Surrogate-model predictions

Crystal	Theory	Ideal work of separation (W_sep) [J m⁻²]
hexagonal Zr5Al3C(10-10) with an orthorhombic ZrGe2(021) overlayer	ML-predicted r2SCAN+rVV10	2.71
P63/mmc Tl(0001) on P42/mnm CrO2(110)	ML-predicted r2SCAN+rVV10	1.1